As3SZr4 (P6_3/mmc) by ML-r2SCAN -> transverse sound velocity 3.29 km/s
Ag3BSc4 (P4/mmm) by ML-r2SCAN -> transverse sound velocity 2.60 km/s
MnMoSc14 (P4/mmm) by ML-r2SCAN -> transverse sound velocity 2.82 km/s
LaSc3Zn8 (P3m1) by ML-r2SCAN -> transverse sound velocity 2.78 km/s
Zr5Al3Ga2Ge8Pd12 (Pmm2) by ML-r2SCAN -> transverse sound velocity 2.67 km/s
SrCoSi2 (Pmmn) by ML-r2SCAN -> transverse sound velocity 3.10 km/s
GeNbPu (P4/nmm) by ML-r2SCAN -> transverse sound velocity 2.07 km/s
Ba7O15Pt2 (Pmm2) by ML-r2SCAN -> transverse sound velocity 2.17 km/s
AuCa3F16Rb5 (Ibam) by ML-r2SCAN -> transverse sound velocity 2.34 km/s
lead(IV) fluoride (PbF4) (P4_2/m) by ML-r2SCAN -> transverse sound velocity 1.95 km/s
InMgRhZr (F-43m) by ML-r2SCAN -> transverse sound velocity 2.38 km/s
Ca3Fe12La12SrV4 (Pmma) by ML-r2SCAN -> transverse sound velocity 1.73 km/s